Machine-learning estimates, not calculations

1. PtCoO$_2$(0001)/YCo$_5$(0001) interface: surrogate r2SCAN+rVV10 ideal work of separation 5.9 J/m²
2. P4/mmm MnPt(001) on Pm-3m HfRu(111): surrogate r2SCAN+rVV10 ideal work of separation 4.2 J/m²
3. I4/mcm CoSn2(110) on P6322 BaAl2O4(0001): surrogate r2SCAN+rVV10 (remark: this method failed a lab check: work of separation) ideal work of separation 1.2 J/m²
4. Pd(100)/BaCl$_2$(001) interface: surrogate r2SCAN+rVV10 (remark: this method failed a lab check: work of separation) ideal work of separation 0.8 J/m²
5. Co$_2$Al$_9$(001)/BaCeO$_3$(001) interface: surrogate r2SCAN+rVV10 (remark: this method failed a lab check: work of separation) ideal work of separation 1.7 J/m²
6. P4/nmm HfSiS(001) on P63/mmc NiSb(0001): surrogate r2SCAN+rVV10 ideal work of separation 1.8 J/m²
7. P-3m1 Pr2O2S(0001) on Pbam Pb3O4(110): surrogate r2SCAN+rVV10 ideal work of separation 0.7 J/m²
8. Ce(001) on BaWO4(001) (scheelite structure): surrogate r2SCAN+rVV10 (remark: this method failed a lab check: a work of adhesion's change between two substrates) ideal work of separation 1 J/m²
9. TaS$_2$(0001)/Ta$_3$N$_5$(110) interface: surrogate r2SCAN+rVV10 (remark: this method failed a lab check: work of separation) ideal work of separation 0.8 J/m²
10. R-3m Ge4As2Te7(0001) on P213 RuGe(100): surrogate r2SCAN+rVV10 ideal work of separation 1.2 J/m²
11. HfN(100)/YbHg(100) interface: surrogate r2SCAN+rVV10 ideal work of separation 1.8 J/m²
12. Pb$_2$O$_3$(10$\bar{1}$)/LiF(100) interface: surrogate r2SCAN+rVV10 ideal work of separation 0.5 J/m²
13. Fm-3m La(111) on Cmcm BaPd(010): surrogate r2SCAN+rVV10 ideal work of separation 1.1 J/m²
14. Pm-3m YB6(111) on Pm-3m VTc(100): surrogate r2SCAN+rVV10 ideal work of separation 3.8 J/m²
15. Co$_2$Si(101)/YbSi$_2$(10$\bar{1}$1) interface: surrogate r2SCAN+rVV10 ideal work of separation 3.4 J/m²
16. Sr$_3$As$_4$(110)/Zn$_2$SnO$_4$(001) [spinel (100)] interface: surrogate r2SCAN+rVV10 ideal work of separation 1.3 J/m²
17. ferroelectric orthorhombic ZrO$_2$(100)/CaSb$_2$O$_6$(10$\bar{1}$2) interface: surrogate r2SCAN+rVV10 ideal work of separation 2.1 J/m²
18. PtSb(10$\bar{1}$0)/RbSmS$_2$(0001) interface: surrogate r2SCAN+rVV10 (remark: this method failed a lab check: work of separation) ideal work of separation 0.3 J/m²
19. monoclinic MoO$_2$(10$\bar{1}$)/FeP$_2$(001) interface: surrogate r2SCAN+rVV10 (remark: this method failed a lab check: work of separation) ideal work of separation 2.3 J/m²
20. MoGe$_2$(001)/Mo(110) interface: surrogate r2SCAN+rVV10 ideal work of separation 4.1 J/m²
21. Fddd TiSi2(001) on Im-3m Li(110): surrogate r2SCAN+rVV10 ideal work of separation 1.7 J/m²
22. P-4m2 InGaAs2(100) [zincblende (110)] on Pnnm FeAs2(101): surrogate r2SCAN+rVV10 ideal work of separation 1.3 J/m²
23. Ru(0001)/Ir(110) interface: surrogate r2SCAN+rVV10 ideal work of separation 5.2 J/m²
24. Pnma TiB(101) on I4/mcm Cr5B3(101): surrogate r2SCAN+rVV10 ideal work of separation 5.2 J/m²